# Learned estimates of DFT results for known or invented materials

compound & symmetry & case & functional & remark & (+/0) charge transition level above the VBM [eV] \\
\hline
Li2TaNbO6 & R3 & interstitial H & ML-HSE06 hybrid DFT & further charges may be stable & 4.36 \\
monoclinic Lu2Y2SeSO4 & Pm & Hf-for-Lu substitution & ML-DD-RSH-CAM & further charges may be stable & 3.73 \\